Neural-network predictions for known or invented materials (not simulated directly).

Task: estimate the ML-r2SCAN+rVV10 with HSE06 band edges result for HfS3(001) on KMgH3(100).
Answer: VBO (HfS3 − KMgH3) -1.31 eV

Task: estimate the ML-r2SCAN result for a-Ti0.53Si0.41La0.06O1.97 (remark: a learned potential made the glass).
Answer: estimated bandgap energy with band tails included 3.06 eV

Q: What does ML-r2SCAN give for monoclinic ScCoSn [Cm]?
A: The shear modulus μ is 52 GPa.

Task: estimate the ML-r2SCAN result for NaPd6As4 [P-6m2].
Answer: bulk modulus 128 GPa

Q: What does ML-r2SCAN with HSE06 band edges give for a ScSn2/AlN(000-1) Schottky junction (remark: this method failed a lab check)?
A: The Schottky barrier to the conduction band is 1.99 eV.

Q: What does ML-r2SCAN give for monoclinic Fe6Au2Zn [C2/m]?
A: The bulk modulus is 154 GPa.

Q: What does ML-r2SCAN give for trigonal ReFeSi [P3m1]?
A: The plasma energy is 2.89 eV.

Q: What does ML-r2SCAN+rVV10 give for the MgGa2Te4 homobilayer (remark: this method failed a lab check)?
A: The work of separation W_sep is 0.243 J/m2.

Q: What does ML-r2SCAN+rVV10 give for monoclinic Cd2Zn2OS3 [C2]?
A: The mean κ_lat at room temperature with no phonon–isotope scattering (r2SCAN phonon BTE) is 6.7 W/(m K).

Task: estimate the ML-r2SCAN result for trigonal MgRh2S6 [P-31m].
Answer: shear modulus μ 33.6 GPa

Q: What does ML-r2SCAN+rVV10 give for Im-3m Cs(100) on P3121 IrGe4(0001) (remark: this method failed a lab check)?
A: The W_sep is 1.12 J/m2.

Q: What does ML-r2SCAN give for a dilute Ba solute in Ni [Fm-3m]?
A: The solution energy referenced to the solute's elemental chemical potential is 5.00 eV.

Task: estimate the ML-HSE06 on a learned potential's paths result for scandium diffusing interstitially in orthorhombic Sc2S3 [Fddd] (ion charge: 3, path: the easiest).
Answer: migration energy barrier 2.14 eV

Task: estimate the ML-r2SCAN result for a-Si0.71B0.22Mg0.07O1.82 (remark: a learned potential made the glass).
Answer: static dielectric constant 4.03

Task: estimate the ML-r2SCAN+rVV10 result for a neutral vacancy on the sulfur sublattice (V_S) in cubic Cd8Te7S [F-43m] (sulfur chemical potential at its upper limit).
Answer: formation enthalpy 2.97 eV

Task: estimate the ML-r2SCAN+rVV10 result for Au2SiS3 [P21/c].
Answer: ε(0) 7.0

Task: estimate the ML-HSE06 result for the (151) surface plane of orthorhombic Ti3O3N2 [Cmcm] (from the bulk band edges).
Answer: valence band maximum below the vacuum level 6.65 eV

Task: estimate the ML-r2SCAN+rVV10 result for amorphous Hf51La37Sc12 oxide (remark: a learned potential made the glass).
Answer: ρ 7.58 g/cm3

Task: estimate the ML-r2SCAN result for orthorhombic Sc7Ni2Ga [Cmc21].
Answer: bulk modulus 74 GPa

Q: What does ML-HSE06 give for trigonal NaTlPuF6 [P-31c]?
A: The estimated bandgap is 3.32 eV.

Task: estimate the ML-r2SCAN+rVV10 result for tetragonal Sc2OSe2 [P4/nmm] (remark: without LO-TO splitting).
Answer: top zone-centre optical mode 551 cm^-1

Task: estimate the ML-r2SCAN+rVV10 with HSE06 band edges result for a chlorine substitutional on sulfur (Cl_S) in rhombohedral SrPb3S4 [R-3m] (remark: further charges may be stable).
Answer: trap level E_t − E_v (+1/0) 1.38 eV

Task: estimate the ML-r2SCAN+rVV10 result for a-Ta0.5Al0.25Bi0.18Ti0.07O2.035 (remark: a learned potential made the glass).
Answer: ρ 6.88 g/cm3

Task: estimate the ML-r2SCAN result for monoclinic B16TeSe15 [Cm].
Answer: valence-band hole effective mass 0.84 m0